README: all listed values are machine-learned estimates of what the stated method would give and should not be cited as calculations or measurements. Some random noise has been added.

Method: ML-estimated r2SCAN; property: separation energy per unit area (after relaxation, impurity kept on the side that minimizes the energy); structure: the Au(111)/Nb-ended NbB2(0001) (aluminium diboride structure) junction incorporating 3.0 atoms of B per square nanometre (remark: not checked against measurements); value: 3.51 J/m2.
The ML-estimated r2SCAN result for the work of adhesion (energy per area to part the interface into relaxed surfaces, leaving the impurity where the energy is lower) of the interface between Ag(001) and IrO2(101) (rutile structure) containing H at an areal density of 8.2 nm^-2 (remark: not checked against measurements) is 0.79 J/m².
ML-estimated r2SCAN+rVV10 work of separation (relaxed, with the impurity staying on whichever surface gives the lower energy) for a layer of Sn(100) on a substrate of B-type pentoxide-type Nb2O5(111) with 0.80 ML of F sandwiched between them (remark: this method failed a lab check: a work of adhesion's change between two substrates): about 1.0 J/m².
For the Os(0001)/Ta2C(01-12) (anti-CdI2 structure) interface after the addition of 1.1e15 atoms/cm² of Cl (remark: this method has passed no lab check, and failed one on pairs that react), we find the ML-estimated r2SCAN+rVV10 relaxed separation work (lower of the values for leaving the impurity on the film or on the substrate) to be 0.57 J/m².
For the Bi(0001)/A-type sesquioxide-type La2O3(0001) junction incorporating H impurities at 1.2e15 cm⁻² (remark: not checked against measurements), ML-estimated r2SCAN gives the work of separation (relaxed separated slabs minus the joined interface, per unit area, with the impurity on its preferred side) as about 0.00 J/m2.
The film-substrate work of separation (including relaxation, with the impurity remaining on the surface where it is more stable) obtained with ML-estimated r2SCAN+rVV10 for C-ended tungsten carbide-type WC(0001) covered first with 8.0e14 atoms/cm² of B and then with Pd(111) (remark: this method has passed no lab check, and failed one on pairs that react) is about 2.23 J/m2.
In the ML-estimated r2SCAN+rVV10 description of the Cd(0001)/HfO2(110) (polar orthorhombic hafnia structure) interface with Cl at an areal density of 6.8 nm^-2 (remark: this method failed a lab check: a work of adhesion's change between two substrates), the relaxed separation work (lower of the values for leaving the impurity on the film or on the substrate) is about 1.1 J/m2.
Result for a layer of Pd(111) on a substrate of sinoite-type Si2N2O(110) with an amount of S equivalent to 0.20 ML sandwiched between them (remark: this method failed its lab check), ML-estimated r2SCAN+rVV10 level, work of separation after relaxation: about 0.9 J/m².
The relaxed work of separation (impurity left on the energetically preferred surface) for Pt(111) bonded to ReO3(110) (rhenium trioxide structure) with C at 6.3 atoms per nm² in between (remark: not checked against measurements), according to ML-estimated r2SCAN, is about 0.4 J/m2.
ML-estimated r2SCAN work of separation (relaxed, with the impurity staying on whichever surface gives the lower energy) for spinel-type MgGa2O4(001) covered first with B at 1/4 monolayer coverage and then with Pt(111) (remark: not checked against measurements): 1.3 J/m².
